{"compound": "tetragonal IrPtCu6", "space_group": "P4/mmm", "method": "ML-r²SCAN", "mean ε2 over 800–2500 nm (interband only, no Drude term)": 39.0}
{"compound": "orthorhombic Mg6Mn2Rh", "space_group": "Immm", "method": "ML-r²SCAN", "mean ε2 over 800–2500 nm (interband only, no Drude term)": 46.1}
{"compound": "orthorhombic CuMoPSe2", "space_group": "Cmc21", "method": "ML-r²SCAN", "mean ε2 over 800–2500 nm (interband only, no Drude term)": 14.1}
{"compound": "tetragonal NbNiPt2", "space_group": "P4/mmm", "method": "ML-r²SCAN", "mean ε2 over 800–2500 nm (interband only, no Drude term)": 35.3}
{"compound": "cubic LiScIrAs", "space_group": "F-43m", "method": "ML-r²SCAN", "mean ε2 over 800–2500 nm (interband only, no Drude term)": 20.7}
{"compound": "orthorhombic Ti2Nb3Si3", "space_group": "Pmmm", "method": "ML-r²SCAN", "mean ε2 over 800–2500 nm (interband only, no Drude term)": 43.2}
{"compound": "hexagonal CaAuZn", "space_group": "P-6m2", "method": "ML-r²SCAN", "mean ε2 over 800–2500 nm (interband only, no Drude term)": 17.2}
{"compound": "tetragonal Sr2Mg", "space_group": "I4/mmm", "method": "ML-r²SCAN", "mean ε2 over 800–2500 nm (interband only, no Drude term)": 21.7}
{"compound": "Ta4V2AsI", "space_group": "P-3m1", "method": "ML-r²SCAN", "mean ε2 over 800–2500 nm (interband only, no Drude term)": 36.9}
{"compound": "In7Ni2Sn3", "space_group": "Pm-3m", "method": "ML-r²SCAN", "mean ε2 over 800–2500 nm (interband only, no Drude term)": 69.5}
{"compound": "Zr10Ni5C3O2", "space_group": "Pnma", "method": "ML-r²SCAN", "mean ε2 over 800–2500 nm (interband only, no Drude term)": 38.4}
{"compound": "Ni2SnPdPt4", "space_group": "C2/m", "method": "ML-r²SCAN", "mean ε2 over 800–2500 nm (interband only, no Drude term)": 51.2}
{"compound": "cubic Ce4Mg7Ge6", "space_group": "Fm-3m", "method": "ML-r²SCAN", "mean ε2 over 800–2500 nm (interband only, no Drude term)": 17.8}
{"compound": "orthorhombic Y8Sb3Te4P", "space_group": "Cmmm", "method": "ML-r2SCAN+rVV10", "mean ε2 over 800–2500 nm (interband only, no Drude term)": 8.7}
{"compound": "monoclinic NiGa4Bi", "space_group": "C2/m", "method": "ML-r²SCAN", "mean ε2 over 800–2500 nm (interband only, no Drude term)": 61.4}
{"compound": "rhombohedral Ti5Se7S4", "space_group": "R-3m", "method": "ML-r²SCAN", "mean ε2 over 800–2500 nm (interband only, no Drude term)": 10.8}
{"compound": "triclinic Mg2Zn4GeBiPd8", "space_group": "P1", "method": "ML-r²SCAN", "mean ε2 over 800–2500 nm (interband only, no Drude term)": 43.0}
{"compound": "orthorhombic AgMgIn2S4", "space_group": "Fmm2", "method": "ML-r2SCAN+rVV10", "mean ε2 over 800–2500 nm (interband only, no Drude term)": 0.9}
{"compound": "MgTi3Rh4", "space_group": "R-3m", "method": "ML-r²SCAN", "mean ε2 over 800–2500 nm (interband only, no Drude term)": 28.0}
{"compound": "tetragonal W2MoGe", "space_group": "P4/nmm", "method": "ML-r²SCAN", "mean ε2 over 800–2500 nm (interband only, no Drude term)": 36.3}
{"compound": "Zr3CuB2Pd9Pt16", "space_group": "I4/mmm", "method": "ML-r²SCAN", "mean ε2 over 800–2500 nm (interband only, no Drude term)": 50.8}
{"compound": "tetragonal Ti4W5Al", "space_group": "P4/m", "method": "ML-r²SCAN", "mean ε2 over 800–2500 nm (interband only, no Drude term)": 49.8}
{"compound": "orthorhombic YAlFe16Ag5", "space_group": "Cmm2", "method": "ML-r²SCAN", "mean ε2 over 800–2500 nm (interband only, no Drude term)": 44.2}
{"compound": "orthorhombic Pd6Rh2BP", "space_group": "Immm", "method": "ML-r²SCAN", "mean ε2 over 800–2500 nm (interband only, no Drude term)": 45.7}
{"compound": "monoclinic ordered Hf0.5Zr2.5C2", "space_group": "C2/m", "method": "ML-r²SCAN", "mean ε2 over 800–2500 nm (interband only, no Drude term)": 28.7}
{"compound": "orthorhombic Ca3Ni2Ga9", "space_group": "Immm", "method": "ML-r²SCAN", "mean ε2 over 800–2500 nm (interband only, no Drude term)": 38.0}
{"compound": "rhombohedral PtSn2", "space_group": "R-3m", "method": "ML-r²SCAN", "mean ε2 over 800–2500 nm (interband only, no Drude term)": 27.3}
{"compound": "trigonal Sr2Y4Zr2IrRu", "space_group": "P3m1", "method": "ML-r²SCAN", "mean ε2 over 800–2500 nm (interband only, no Drude term)": 30.1}
{"compound": "CuZn14", "space_group": "P42/mnm", "method": "ML-r²SCAN", "mean ε2 over 800–2500 nm (interband only, no Drude term)": 78.0}
{"compound": "trigonal Ti18CuNi2W3", "space_group": "P321", "method": "ML-r²SCAN", "mean ε2 over 800–2500 nm (interband only, no Drude term)": 54.6}
{"compound": "Ba3LiIn4", "space_group": "P4/mmm", "method": "ML-r²SCAN", "mean ε2 over 800–2500 nm (interband only, no Drude term)": 31.3}
{"compound": "hexagonal Sr2In6Ge3", "space_group": "P-62m", "method": "ML-r²SCAN", "mean ε2 over 800–2500 nm (interband only, no Drude term)": 41.4}